# Estimates from a network trained on simulations for possibly hypothetical materials

Task: estimate the ML-r²SCAN with HSE06's shift result for amorphous Bi65Ni13Si13Ti9 oxide (remark: a learned potential made the glass; this method failed a lab check).
Answer: estimated optical band gap Eg from the Tauc plot 3.42 eV

Task: estimate the ML-r²SCAN+rVV10 result for a Ti2CCl2 contact to WSSe monolayer (S side down).
Answer: work per unit area to rigidly separate the interface 0.29 J/m²

Task: estimate the ML model of a learned potential result for amorphous Si38Mg34La28 oxide.
Answer: density 4.01 g/cm³

Task: estimate the ML-HSE06 result for orthorhombic Ca2RuGaO5 [Ima2].
Answer: hole mass 1.69 m_e

Task: estimate the ML-r²SCAN+rVV10 result for a VSe2 contact to α-In2Se3 monolayer (tetrahedral In down).
Answer: work per unit area to rigidly separate the interface 0.24 J/m²

Q: What does ML-r2SCAN give for triclinic Er2AlNi2 [P-1]?
A: The ΔHf is -0.55 eV per atom.

Task: estimate the ML-r2SCAN result for orthorhombic Zr3FeO [Cmcm].
Answer: estimated band-gap energy 0.00 eV

Q: What does ML-HSE06 give for amorphous 51.6SiO2·40.9SrO·7.5Ta2O5 (remark: a learned potential made the glass)?
A: The estimated energy gap including band tails is 5.29 eV.

Q: What does ML-r²SCAN+rVV10 give for cubic Cs3HoSe3 [P213] (T = 300 K)?
A: The monoisotopic lattice thermal conductivity is 0.324 W m⁻¹ K⁻¹.

Task: estimate the ML-r²SCAN+rVV10 result for triclinic ZnSi2Bi2 [P-1].
Answer: compression modulus 40.5 GPa

Task: estimate the ML-r2SCAN result for monoclinic La3Y11Ho6Co4 [C2].
Answer: ΔHf -0.01 eV per atom

Q: What does ML-r²SCAN+rVV10 give for BaGeAs2 [I-42d] (temperature: 300)?
A: The isotopically pure average lattice thermal conductivity at 300 K (r2SCAN, BTE) is 0.84 W m⁻¹ K⁻¹.